Predictions of a model fitted to DFT for possibly hypothetical materials:

With ML-r2SCAN meta-GGA, we obtain for LiTlHfF6 (Pnc2, orthorhombic) a hole mass of 3.16 m_e.